Machine-learning estimates, not calculations

At the ML-predicted r2SCAN+rVV10 level, Cr (100) on top of Ta<sub>3</sub>B<sub>2</sub> (110) shows a work of separation of 4.25 J/m².
According to ML-predicted r2SCAN+rVV10, Ru (10-10) on top of ScB<sub>2</sub> (11-20) has a work of separation of 4.63 J/m².
According to ML-predicted r2SCAN+rVV10, Al (110) on top of SrCl<sub>2</sub> (111) (remark: this method failed a lab check: work of separation) has a work of separation of 0.25 J/m².
According to ML-predicted r2SCAN+rVV10, CrB (111) on top of Ir (100) has a work of separation of 5.44 J/m².
At the ML-predicted r2SCAN+rVV10 level, K (111) on top of Ag<sub>3</sub>AsS<sub>4</sub> (010) (remark: this method failed a lab check: work of separation) shows a work of separation of 1.5 J/m².
According to ML-predicted r2SCAN+rVV10, Al (110) on top of NaBr (100) (remark: this method failed a lab check: work of separation) has a work of separation of 0.26 J/m².
According to ML-predicted r2SCAN+rVV10, LaCuO<sub>3</sub> (01-12) on top of VRh<sub>3</sub> (100) has a work of separation of 5.27 J/m².
According to ML-predicted r2SCAN+rVV10, Ti<sub>2</sub>O (01-11) on top of Ti<sub>2</sub>AlC (0001) has a work of separation of 3.74 J/m².
At the ML-predicted r2SCAN+rVV10 level, the interface between Os (0001) and IrO<sub>2</sub> (100) (remark: this method has passed no lab check, and failed one on pairs that react) shows a work of separation of 3.24 J/m².
At the ML-predicted r2SCAN+rVV10 level, TiW (110) [bcc (110)] on top of TlI (001) (remark: this method failed a lab check: work of separation) shows a work of separation of 1.41 J/m².
According to ML-predicted r2SCAN+rVV10, Pm-3m TiIr3(111) on Fm-3m Cu(110) has a work of separation of 3.65 J/m².
At the ML-predicted r2SCAN+rVV10 level, I4/mcm Ta2Ni(110) on R-3c Ni3C(01-12) shows a work of separation of 5.81 J/m².